Estimated by a model fitted to DFT

compound & theory & remark & work of separation [J/m²] \\
\hline
P6/mmm SrAg5(11-21) on I4/mmm TiGa3(112) & estimated r2SCAN+rVV10 & - & 1.9 \\
tetragonal TiAl$_{3}$ (001)/tetragonal CuAlSe$_{2}$ (110) junction & estimated r2SCAN+rVV10 & this method failed a lab check: work of separation & 1.6 \\
F-43m LiZnP(110) on P63/mmc WS2(0001) & estimated r2SCAN+rVV10 & - & 0.3 \\
tetragonal NbPd$_{3}$ (001)/C40 NbGe$_{2}$ (10$\bar{1}$1) junction & estimated r2SCAN+rVV10 & - & 3.6 \\
I4/mcm Ta2Si(211) on Pmmn CuTe(001) & estimated r2SCAN+rVV10 & - & 1.5 \\
P-3m1 Pd3P2S8(0001) on Fm-3m Li2Te(111) & estimated r2SCAN+rVV10 & - & 0.1 \\
cubic CsPbBr$_{3}$ (110)/orthorhombic AlO$_{2}$H (100) junction & estimated r2SCAN+rVV10 & - & 0.4 \\
α-MoGe$_{2}$ (001)/cubic TaN (100) junction & estimated r2SCAN+rVV10 & - & 2.7 \\
B2 TiRe (111)/cubic PdCu$_{3}$ (111) junction & estimated r2SCAN+rVV10 & - & 3.8 \\
WC-type ZrTe (10$\bar{1}$0)/orthorhombic Gd$_{3}$GaO$_{6}$ (110) junction & estimated r2SCAN+rVV10 & this method failed a lab check: work of separation & 0.4 \\
cubic ScPt (110)/CsCl-type YbPd (111) junction & estimated r2SCAN+rVV10 & - & 2.5 \\
bcc Cr (100)/orthorhombic RuGa$_{2}$ (010) junction & estimated r2SCAN+rVV10 & this method failed a lab check: work of separation & 2.9 \\
L21 Co$_{2}$MnGe (110)/hexagonal Si$_{3}$N$_{4}$ (10$\bar{1}$0) junction & estimated r2SCAN+rVV10 & this method failed a lab check: work of separation & 2.6 \\
P4/mmm TiAlN2(001) [rock salt (100)] on Fm-3m NbN(100) & estimated r2SCAN+rVV10 & - & 1.6 \\
tetragonal Ba$_{2}$ZrO$_{4}$ (110)/cubic ZnS (110) junction & estimated r2SCAN+rVV10 & - & 1 \\
fcc Cu (111)/monoclinic CoGe (110) junction & estimated r2SCAN+rVV10 & - & 3.1 \\
NaCl-type NdSb (100)/cubic Sc$_{3}$InN (100) junction & estimated r2SCAN+rVV10 & - & 2 \\
RuB$_{2}$ (110) (ruthenium diboride type) covered by Ru (0001) & estimated r2SCAN+rVV10 & this method has passed no lab check, and failed one on pairs that react & 4.6 \\
AuCu3-type TmIn$_{3}$ (110)/rhombohedral TlBiTe$_{2}$ (10$\bar{1}$4) junction & estimated r2SCAN+rVV10 & this method failed a lab check: work of separation & 1.2 \\
L12 ThRh$_{3}$ (111)/hcp Tl (10$\bar{1}$0) junction & estimated r2SCAN+rVV10 & - & 2.2 \\
cubic ZrC (100)/tetragonal SrMoO$_{4}$ (001) junction & estimated r2SCAN+rVV10 & this method failed a lab check: work of separation & 0.7 \\
cubic YP (100)/orthorhombic Cs$_{2}$S$_{3}$ (110) junction & estimated r2SCAN+rVV10 & this method failed a lab check: work of separation & 0.3 \\
Fm-3m TiN(100) on P2/c MgWO4(010) & estimated r2SCAN+rVV10 & this method failed a lab check: work of separation & 0.8 \\
cubic Fe (110)/cubic Fe$_{3}$O$_{4}$ (100) junction & estimated r2SCAN+rVV10 & - & 2.7 \\